# Properties predicted by machine learning for real and hypothetical materials (not first-principles results)

When Ni(Ga) in rhombohedral Ga4HgP4Se (R3m, no. 160) (under the most favorable growth conditions for the defect) is calculated with ML-r²SCAN with HSE06 band edges (remark: further charges may be stable), the E_form (EF at midgap) is 1.28 eV.
When Ge on Cd's site in Cd2GeSiP4 (I-4) (in the growth that favours it most) is calculated with ML-r²SCAN with HSE06 band edges (remark: further charges may be stable), the E_form (EF at midgap) is 1.28 eV.